Machine-learning estimates (not first-principles results)

| Formula | Space group | System | Functional | Remark | Result |
|---|---|---|---|---|---|
| ZrGa2Si | Fmm2 | (102) surface | ML-r2SCAN meta-GGA | - | E_vac − EF 4.1 eV |
| nickel orthophosphate | P2_1/c | - | ML-r2SCAN+U | - | estimated VBM–CBM gap 3.8 eV |
| Mg1 O2 Zn1 | P3m1 | Mg and Zn on each other's sites, charge: 0 | ML-r2SCAN meta-GGA | - | formation energy of a pair of neighbouring anti-site defects -0.1 eV |
| Ag1 Al1 Se4 Si1(001) surface | I-4 | - | ML-r2SCAN+rVV10 | - | surface formation energy 0.6 J/m2 |
| La3H23C17N8O25 | P-1 | - | ML-HSE06 hybrid DFT | - | ε_inf 2.7 |
| AgAuIn | F-43m | neutral In vacancy, In-rich | ML-DFT-LDA | - | E_form 1.3 eV |
| Ta (110)/rhombohedral oxyfluoride-type YOF (0001) interface | - | - | ML-r2SCAN+rVV10 | this method failed a lab check | reversible work per unit area to separate the interface into two free surfaces 0.6 J/m2 |
| B1 Mg1 Sc1 | R-3m | - | ML-r2SCAN meta-GGA | - | electron-phonon resistivity at 300 K 17 uOhm cm |